Estimated by a model fitted to DFT

TiN(001) on OsB2(210) (ruthenium diboride structure); ML-predicted r2SCAN+rVV10 (remark: this method has passed no lab check, and failed one on pairs that react); work of separation W_sep 1.72 J m⁻²
film of CsCl-type thorium monotelluride (110) on rhombohedral KErTe₂ (101̄4); ML-predicted r2SCAN+rVV10 (remark: this method failed a lab check: work of separation); work of separation W_sep 0.86 J m⁻²
film of cementite-type Cr₃C (011) on triclinic HZO (001) [baddeleyite (001)]; ML-predicted r2SCAN+rVV10 (remark: this method failed a lab check: work of separation); work of separation W_sep 2.71 J m⁻²
film of cubic BaMoO₃ (110) on tetragonal magnesium fluoride (100); ML-predicted r2SCAN+rVV10 (remark: this method failed a lab check: work of separation); work of separation W_sep 0.9 J m⁻²